Neural-network predictions for real and hypothetical materials.

| Crystal | Space group | System | Functional | Result |
|---|---|---|---|---|
| Al2Ti8Mg | Cmmm | - | ML-DFT (r2SCAN) | cohesive energy 4.35 eV per atom |
| Rb3As9P2 | #60 | - | ML-r2SCAN+rVV10 shifted to the HSE06 gap | direct contribution to the absorption coefficient at 589 nm 0.1 per μm |
| Al3Si4Sb3 | #44 | - | ML-r2SCAN+rVV10 shifted to the HSE06 gap | long-wavelength index of refraction 3.39 |
| Hg3FeIn12Eu2SbBr18 | #123 | - | ML-r2SCAN+rVV10 | Fermi-level density of states g(EF) in the presence of SOC 0.158 per eV per atom |
| Ta3Se3I2Br7 | #6 | - | ML-HSE06+D3 | predicted SOC-corrected band gap 1.69 eV |
| CaTi7Bi6Ru | P4/mmm | - | ML-DFT (r2SCAN) | magnon bandwidth W 312 meV |
| K3B6O10Cl | #160 | at 300 K | ML-DFT (r2SCAN) | lattice part of the thermal conductivity along c 1.57 W/mK |
| Zn8TeSe7 | #115 | - | ML-DFT (r2SCAN) | magnetic moment per atom 0.000 μB per atom |